Surrogate-model predictions for known or invented materials (not calculations).

stack of two Ta2PtSe6 monolayers by ML-r2SCAN+rVV10 (remark: this method failed a lab check) → W_sep 0.34 J m-2
(100)-oriented BiZr2O2 surface (#139) by ML-r2SCAN+rVV10 → work function 3.6 eV
Li3Ga3P4 (R3m), (11-20) surface by ML-DFT (r2SCAN) → specific surface energy 0.7 J m-2
InP(110) contacted by ZrMo2 by ML-DFT (r2SCAN) → interface energy -0.3 J m-2
Rb2Ce6WBr5Cl19 (#4) by ML-r2SCAN+U+rVV10 → conduction-band effective mass 48 mₑ
K2Sb2Te3 (R-3m) by ML-DFT (r2SCAN) → estimated bandgap 0.2 eV
ZrSn3O8 (#71) by ML-DFT (r2SCAN) → shear modulus 96 GPa
PrMnSe3 (Pnma) by ML-r2SCAN+U → shear modulus 30 GPa
Ca2PtSnO6 (#14), O-site N by ML-hybrid DFT (HSE06) (remark: further charges may be stable) → (0/−) thermodynamic transition level above the valence band edge 1.8 eV
MoIn31P32 (#215) by ML-r2SCAN+rVV10 → estimated bandgap 0.2 eV
In (#139), isolated Co impurity by ML-DFT (r2SCAN) → solution enthalpy referenced to the pure solute element 1.5 eV
FePdSi6 (Fm-3m) by ML-DFT (r2SCAN) → shear modulus 33 GPa